BaCaSn(PO4)2 (P21/m), (001) surface | ML-r2SCAN meta-GGA | surface formation energy 0.3 J/m²
CuSiO (C222), (501) surface | ML-r2SCAN meta-GGA | surface formation energy 0.7 J/m²